Estimated by a model fitted to DFT

| crystal | method | remark | work of separation [J/m²] |
|---|---|---|---|
| Cd(0001)/B-terminated aluminium diboride-structured VB₂(0001) interface | surrogate r2SCAN+rVV10 | this method has passed no lab check, and failed one on pairs that react | 1.59 |
| Ho(101̄0) grown on Ti₅Si₃(101̄1) | surrogate r2SCAN+rVV10 | - | 3 |